A neutral Ba-site vacancy (VBa) in Ba2TiAg2Pd11 in P1, no. 1 (Ba-rich) was studied in ML-r2SCAN, where its defect formation energy equals 3.9 eV.